Estimated by a model fitted to DFT

surrogate HSE run on alpha-aluminium oxide (space group R-3c), N interstitial defect paired with a Zn-for-Al substitution (remark: shallow levels aren't counted) finished: ε(+/0) − Ev = 2.06 eV
estimated HSE run on HfO2 (space group Pca21), Al on Hf's site next to interstitial Mn (remark: shallow levels aren't counted) finished: ε(2-/3-) − Ev = 5.78 eV